Values estimated by a neural network (not simulated directly):

When SnP₂Se₆ (space group Cc) is calculated with ML-r2SCAN+rVV10, the energy of cohesion is 3.16 eV atom⁻¹. We ran ML-r2SCAN+rVV10 and r2SCAN on Ca₆Al₂Sn₃Se₁₄S (space group Pnma) and found that its αe is 1.43. When the (110) surface of Cs2Na2DyPbF10 (space group Fm-3m) (from the bulk band edges) is calculated with ML-HSE06 hybrid DFT (remark: 4f levels left out), the CBM depth below vacuum is 4.14 eV. When Mg2Si4Pt (space group I4/mmm) is calculated with ML-r2SCAN meta-GGA, the localised surface plasmon Q factor (−ε1/ε2) for 633 nm light is 0.06. We ran ML-r2SCAN meta-GGA on B9C3N8 (space group P-4m2) and found that its real part of the dielectric function at 633 nm is 2.6. When CdCl₂ (space group P6₃mc) is calculated with ML-r2SCAN+rVV10 and r2SCAN, the largest thin-film piezoelectric coefficient e31,f is 0.056 C m⁻². We ran ML-r2SCAN meta-GGA on YAlB₄ (space group Pbam) and found that its constant-volume specific heat (Cv, 298 K) is 0.604 J g⁻¹ K⁻¹. When ZrAl₃ZnFeGe₂ (space group Cmcm) is calculated with ML-r2SCAN meta-GGA, the min. plasma freq. is 2.08 eV. We ran ML-r2SCAN meta-GGA on Pr₁₅Nb₃Si₇Pd₃N₄ (space group R3̄m) and found that its DFT+SOC formation energy is -0.93 eV atom⁻¹. When La2Pd6As2P3 (space group I4/mmm) is calculated with ML-r2SCAN meta-GGA, the interband contribution to ε2 at 0.5 eV is 45.3. When Ta₂Ga₄Mo (space group P1̄) is calculated with ML-r2SCAN meta-GGA, the average speed of sound is 3.15 km s⁻¹. When a (1 1 0)-oriented GeO₂ surface (space group Pca2₁) is calculated with ML-r2SCAN meta-GGA, the estimated Eg,surf is 2.70 eV.